Estimates for ideal, clean interfaces

We ran ML-r²SCAN+rVV10 on In2Si2O7(110) (C2/m) deposited on CuGaSe2(101) (I-42d) and found that its work of separation is 0.62 J/m².